melt-quenched amorphous Se₀.₈₄S₀.₁₆ by ML-r2SCAN+rVV10 (remark: a learned potential made the glass) -> formation energy 0.10 eV/atom